Surrogate-model predictions

CdTe (space group F-43m), He migration by the interstitial mechanism, zinc-blende, charge +2 by ML-r2SCAN → migration barrier 0.67 eV
zinc-blende BAs, Ba(B) diffusing via V(B) with charge -4 by ML-HSE06 → diffusion barrier 4.06 eV
InP, N in interstitial configuration with charge -3, zinc-blende by ML-HSE06 → energy barrier for diffusion (excluding formation) 1.73 eV
ZrO2 (space group P21/c), Al migration by the interstitial mechanism, monoclinic, charge +1 by ML-predicted HSE06 → migration barrier 2.4 eV
ZrN (space group Fm-3m), substitutional Ru on the Zr sublattice diffusing with a Zr vacancy, rock-salt by estimated r2SCAN → migration barrier 3.88 eV
GaSb (space group F-43m), Ta_Ga + V_Ga complex [-2], zinc-blende by surrogate HSE06 → rate-limiting migration barrier 1.9 eV
Si, +2 state of diffusing C interstitials, diamond-cubic by ML-predicted r2SCAN → diffusion barrier 0.83 eV
rock-salt TiN, vacancy-assisted Ni on N sites (with V_N) by estimated r2SCAN → migration enthalpy 3.34 eV